Rough figures, taken from calculations and perturbed at random.

Here the p-type barrier height for Cu3Sn(100)/Lu2WO6(101) (remark: this method failed a lab check: a barrier's change between two metals on one substrate) is given by approximate r2SCAN+rVV10 with HSE06 band edges as about 3.7 eV.
[approximate r2SCAN with HSE06 band edges] The p-type barrier height for Ge(111) with a LaPd3 overlayer (remark: this method failed its lab check) is about 0.23 eV.
At the approximate r2SCAN+rVV10 with HSE06 band edges level, the p-type barrier height for Pa-3 CuS2(100) on C2/m BiSe2(100) (remark: this method failed a lab check: a barrier's change between two metals on one substrate) is about -0.28 eV.
The approximate r2SCAN with HSE06 band edges data give the p-type barrier height for CdSe(10-10) with a Ca3Au overlayer (remark: this method failed its lab check) as 2.2 eV.
Turning to the amorphous SiO2/Ta3Hf interface (remark: a learned potential made the glass; doubtful), the approximate r2SCAN with HSE06 band edges p-type barrier height amounts to about 5.22 eV.
The approximate r2SCAN with HSE06 band edges data give the p-type barrier height for Mg2Au on Si(001) (remark: this method failed its lab check) as 0.83 eV.
With exchange and correlation described by approximate r2SCAN with HSE06 band edges, the p-type barrier height for c-BN(001) with a Li overlayer (remark: this method failed its lab check) is 3.2 eV.
Our approximate r2SCAN+rVV10 with HSE06 band edges estimate of the p-type barrier height for WSi2(110)/KDyS2(10-14) (remark: this method failed a lab check: a barrier's change between two metals on one substrate; 4f levels left out) is about 1.44 eV.
The approximate r2SCAN with HSE06 band edges prediction for the p-type barrier height of Si(001) with a EuSi2 overlayer, with Sn segregated at the interface (remark: this method failed its lab check) is about 0.3 eV.
Here the p-type barrier height for Co(10-10)/monolayer MoSSe (S side down) (remark: this method failed a lab check: a barrier's change between two contacts, against spectra) is given by approximate r2SCAN+rVV10 with HSE06 band edges as 1.95 eV.
Within approximate r2SCAN with HSE06 band edges, the p-type barrier height for the amorphous ZrO2/crystalline Mo3Ta interface, with 4.5 interfacial O atoms per nm² (remark: a learned potential made the glass; doubtful) comes to about 4.31 eV.
For P6/mmm NbAu2(10-10) on Pm-3m SrMnO3(111) (remark: this method failed a lab check: a barrier's change between two metals on one substrate), approximate r2SCAN+rVV10 with HSE06 band edges gives the p-type barrier height as about 1.45 eV.
Using approximate r2SCAN+rVV10 with HSE06 band edges, we find that the p-type barrier height for TaC(100)/monolayer BiOBr (remark: this method failed a lab check: a barrier's change between two contacts, against spectra) is 4.01 eV.
The entry for HfN on CdS(0001) (remark: this method failed a lab check: a barrier's change between two contacts on one III–V crystal; this method failed a lab check: a barrier's change between two nitrides or other such compounds on Si or Ge) records the approximate r2SCAN with HSE06 band edges p-type barrier height as about 1.91 eV.
